{"compound": "monoclinic CoCuNi2Zr4", "space_group": "Pm, no. 6", "method": "ML-r2SCAN meta-GGA", "A_U": 1.61}
{"compound": "hexagonal BiC2SeZr4", "space_group": "P-6m2, no. 187", "method": "ML-r2SCAN meta-GGA", "A_U": 0.158}